{"compound": "BaTiTeS6", "space_group": "P-31c, No. 163", "method": "ML-r2SCAN", "remark": "without LO-TO splitting", "top zone-centre optical mode [cm-1]": 381}